NaO$_8$S$_2$Tm [P2$_1$/m] / ML-r²SCAN / r2SCAN high-frequency relative permittivity: 2.58
ZnSiSb2 [I-42d] / ML-r²SCAN and r²SCAN+rVV10 / clamped-ion dielectric permittivity ε(∞): 14.3